Machine-learning estimates, not calculations

estimated hybrid DFT (HSE06) gives Mn on Si's site next to Si on C's site in 4H-SiC in P63mc a pair binding energy (isolated defects minus complex) for Mn<sub>Si</sub><sup>+1</sup> + Si<sub>C</sub><sup>0</sup> -> (Mn<sub>Si</sub>-Si<sub>C</sub>)<sup>+1</sup> of 1.25 eV. estimated hybrid DFT (HSE06) predicts that the V<sub>Si</sub>-N<sub>i</sub> associate in low quartz (silica) has a pair binding energy (isolated defects minus complex) for V<sub>Si</sub><sup>-1</sup> + N<sub>i</sub><sup>-1</sup> -> (V<sub>Si</sub>-N<sub>i</sub>)<sup>-2</sup> of 3.92 eV. ML-hybrid DFT (HSE06) predicts that the As<sub>Hf</sub>-Zr<sub>Hf</sub> associate in hafnia in Pca2<sub>1</sub>, no. 29 has a pair binding energy (isolated defects minus complex) for neutral defects of 0.05 eV. ML-predicted hybrid DFT (HSE06) gives the Mg<sub>Al</sub>-Sb<sub>Al</sub> associate in alpha-aluminum oxide a pair binding energy (isolated defects minus complex) for Mg<sub>Al</sub><sup>-1</sup> + Sb<sub>Al</sub><sup>+2</sup> -> (Mg<sub>Al</sub>-Sb<sub>Al</sub>)<sup>+1</sup> of 1.03 eV. surrogate hybrid DFT (HSE06) predicts that the O<sub>Si</sub>-Cr<sub>i</sub> associate in diamond cubic silicon has a pair binding energy (isolated defects minus complex) for neutral defects of 2.16 eV.